amorphous ZrO₂–largely disordered ScSr interface by ML-r²SCAN (remark: a learned potential made the glass) => unrelaxed work of adhesion 4.28 J m-2
(10-11)-oriented ZrTi₃N₄ surface [R-3m] by ML-r²SCAN => surface energy γ 2.34 J m-2
a-Te₀.₆₈Fe₀.₂₃P₀.₀₉ by ML-r2SCAN+rVV10 (remark: a learned potential made the glass) => ΔE_form 0.03 eV/atom
Zn₁₀Sb₂Ir₃Pd₂Pt₃ [P-4m2] by ML-PBEsol with spin–orbit coupling => intrinsic resistivity at 300 K 16.3 μΩ cm